Surrogate-model predictions

P-62m TaN(11-20) on Im-3m K(110)
functional: surrogate r2SCAN+rVV10
separation work: 1.24 J/m2

Pnma Nb2C(100) on Cmcm VB(010)
functional: surrogate r2SCAN+rVV10
separation work: 4.88 J/m2

hexagonal C(0001) covered by cubic TmAu(111)
functional: surrogate r2SCAN+rVV10
separation work: 1.14 J/m2

cubic LaPb3(110) covered by bcc Nb(110)
functional: surrogate r2SCAN+rVV10
separation work: 2.2 J/m2

P-3m1 La2O3(01-11) on Pmc21 AlGaN2(100) [wurtzite (11-20)]
functional: surrogate r2SCAN+rVV10
separation work: 2.15 J/m2

tetragonal Ta2Ni(101) covered by hexagonal Re(10-10)
functional: surrogate r2SCAN+rVV10
separation work: 5.45 J/m2

perovskite YScO3(110) covered by monoclinic Pd5B2(100)
functional: surrogate r2SCAN+rVV10
remark: this method failed a lab check: work of separation
separation work: 1.49 J/m2

P63/mmc Tm(10-10) on P212121 BaGeO3(001)
functional: surrogate r2SCAN+rVV10
remark: this method failed a lab check: work of separation
separation work: 1.62 J/m2

Fm-3m Co(111) on I4/mmm Bi2O2Se(112)
functional: surrogate r2SCAN+rVV10
remark: this method failed a lab check: work of separation
separation work: 1.52 J/m2

Al2O3(0001) (corundum type)–Sr(111) interface
functional: surrogate r2SCAN+rVV10
remark: this method failed a lab check: a work of adhesion's change between two substrates
ideal work of separation (W_sep): 1.54 J/m2

Fm-3m YSe(100) on Fm-3m AgCl(110)
functional: surrogate r2SCAN+rVV10
remark: this method failed a lab check: work of separation
separation work: 1.26 J/m2

fluorite ThO2(111) covered by cubic BaSnO3(100)
functional: surrogate r2SCAN+rVV10
separation work: 1.12 J/m2

Mn5Si3-structured Ti5Si3(10−10)–Cd(0001) interface
functional: surrogate r2SCAN+rVV10
remark: this method has passed no lab check, and failed one on pairs that react
ideal work of separation (W_sep): 1.68 J/m2

cubic CdF2(110) covered by tetragonal HfSiS(001)
functional: surrogate r2SCAN+rVV10
remark: this method failed a lab check: work of separation
separation work: 0.78 J/m2

P-3m1 Ta2C(10-10) on F-43m BAs(100)
functional: surrogate r2SCAN+rVV10
remark: this method failed a lab check: work of separation
separation work: 4.08 J/m2

Cmcm Y3Ge4(001) on I4/mcm Ir3Si(110)
functional: surrogate r2SCAN+rVV10
separation work: 4.2 J/m2